At the ML-r²SCAN+U level, Br6 Co1 O12 Tl3 (#202) shows a K$_{0}$ of 33.0 GPa.
At the ML-r2SCAN level, the (010) surface of Sr3Mn4Si4 (Immm) shows an E$_{vac}$ − E$_{F}$ of 3.24 eV.
At the ML model of a learned potential level, amorphous silicon-arsenic-tellurium-selenium (14 at.% Si, 6 at.% As, 61 at.% Te and 19 at.% Se) shows a mass density (ρ) of 4.78 g/cm3.
According to ML-HSE06, the Cl4 Co1 Zn1 (001) surface (#20) (from the bulk band edges) has an ionisation energy of 8.58 eV.
At the ML-r²SCAN+rVV10 level, Cd1 Cl8 Li1 Na1 Pu1 (#8) shows an electron effective mass m* of 22.7 m0.
At the ML model of a dielectric-dependent hybrid + SOC level, KNbO3/AgTaO3 on PbTiO3(001) (remark: this method failed a lab check) shows a valence band offset E$_{v}$(KNbO$_{3}$) − E$_{v}$(AgTaO$_{3}$) of -0.52 eV.
At the ML-r²SCAN and HSE06 level, Nb1 O8 Rh1 Sr4 (#65) shows an electronic dielectric constant of 4.39.
At the ML-r2SCAN level, O4 Ti2 V3 (#12) shows a room-temperature resistivity of 64 uOhm cm.
At the ML-r²SCAN+rVV10 level, C2 La1 Sc1 (#14) shows a heat of formation of -0.39 eV per atom.
At the ML-r2SCAN level, Al8 Bi1 Sr3 (#156) shows an estimated VBM–CBM gap of 0.00 eV.
At the ML model of a dielectric-dependent hybrid + SOC level, Sr0.5Pb0.5HfO3/SrHf0.25Ti0.75O3 on PbHf0.25Sn0.75O3(001) (remark: this method failed a lab check) shows a conduction band offset E$_{c}$(SrHf$_{0.25}$Ti$_{0.75}$O$_{3}$) − E$_{c}$(Sr$_{0.5}$Pb$_{0.5}$HfO$_{3}$) of -1.40 eV.
At the ML-HSE06 level, Ga vacancy in Hg4Ga2Te6IBr (Cm) (remark: further charges may be stable) shows an acceptor level (0/-) above E$_{v}$ of 0.46 eV.